Estimated by a model fitted to DFT

YbIn(100)/Ta₃I₇(001) stack by ML-estimated r²SCAN+rVV10 (remark: this method failed a lab check: work of separation) => ideal work of separation 0.9 J m-2
Cmcm TiSi2(010) on Pnma Ni2Si(101) by ML-estimated r²SCAN+rVV10 => ideal work of separation 3.76 J m-2
NdSe(100)/KAuO₂(010) stack by ML-estimated r²SCAN+rVV10 (remark: this method failed a lab check: work of separation) => ideal work of separation 0.37 J m-2
GaAs(110)/Ag₂SO₄(011) stack by ML-estimated r²SCAN+rVV10 => ideal work of separation 1.1 J m-2
Zr₂Ni(110)/Zn(0001) stack by ML-estimated r²SCAN+rVV10 => ideal work of separation 3.15 J m-2
PtGe(011)/Pr₂O₂S(0001) stack by ML-estimated r²SCAN+rVV10 (remark: this method failed a lab check: work of separation) => ideal work of separation 1 J m-2
MoC(112̄0)/Ba₃P₂O₈(0001) stack by ML-estimated r²SCAN+rVV10 (remark: this method failed a lab check: work of separation) => ideal work of separation 1.1 J m-2
BaMoO₃(110)/LaInO₃(100) stack by ML-estimated r²SCAN+rVV10 (remark: this method failed a lab check: work of separation) => ideal work of separation 2.7 J m-2
HoRh(100)/YCuS₂(100) stack by ML-estimated r²SCAN+rVV10 (remark: this method failed a lab check: work of separation) => ideal work of separation 2.1 J m-2
P63/mmc Co(0001) on I-4 Cu2ZnGeTe4(001) by ML-estimated r²SCAN+rVV10 (remark: this method failed a lab check: work of separation) => ideal work of separation 1.98 J m-2
Mo₂B(101) (CuAl2 type) covered by La(111) by ML-estimated r²SCAN+rVV10 (remark: this method has passed no lab check, and failed one on pairs that react) => ideal work of separation 3.21 J m-2
Pm-3m BaMoO3(100) on I41/amd LuPO4(110) by ML-estimated r²SCAN+rVV10 (remark: this method failed a lab check: work of separation) => ideal work of separation 0.95 J m-2
Re(0001)/WTe₂(001) stack by ML-estimated r²SCAN+rVV10 => ideal work of separation 1.42 J m-2
Pm-3m TmAu(100) on C2/m Ni3Sn4(20-1) by ML-estimated r²SCAN+rVV10 => ideal work of separation 2.81 J m-2
MgAg(110)/ZnWO₄(110) stack by ML-estimated r²SCAN+rVV10 (remark: this method failed a lab check: work of separation) => ideal work of separation 1.51 J m-2
Fm-3m Al(110) on Fd-3m CoAl2O4(100) by ML-estimated r²SCAN+rVV10 (remark: this method failed a lab check: work of separation) => ideal work of separation 2.15 J m-2
NiSb₂(101)/TaRu(101) stack by ML-estimated r²SCAN+rVV10 => ideal work of separation 2.81 J m-2
Pnma Ni3B(001) on Fm-3m Cu(110) by ML-estimated r²SCAN+rVV10 => ideal work of separation 3.72 J m-2
I41/amd Mo2N(100) on P-3m1 MgAl2C2(0001) by ML-estimated r²SCAN+rVV10 (remark: this method failed a lab check: work of separation) => ideal work of separation 2.41 J m-2
HfSi₂(021)/Fe(110) stack by ML-estimated r²SCAN+rVV10 => ideal work of separation 3.83 J m-2
ScPt₃(100)/Ca(110) stack by ML-estimated r²SCAN+rVV10 => ideal work of separation 3.3 J m-2
R-3m PtTe(0001) on R-3m CuRhO2(10-14) by ML-estimated r²SCAN+rVV10 (remark: this method failed a lab check: work of separation) => ideal work of separation 0.81 J m-2
P63/m Nb3S4(10-10) on I4/mmm TiH2(101) by ML-estimated r²SCAN+rVV10 => ideal work of separation 1.42 J m-2
monoclinic BiVO₄(010)/NaHF₂(011̄2) stack by ML-estimated r²SCAN+rVV10 => ideal work of separation 0.54 J m-2